# Predictions of a model fitted to DFT for materials that may not exist (not simulated directly)

Task: estimate the ML-DFT-PBEsol result for ordered Hf<sub>0.6</sub>Ti<sub>0.4</sub>Ge<sub>2</sub>O (Cmmm, no. 65).
Answer: resistivity at 300 K 35 μΩ cm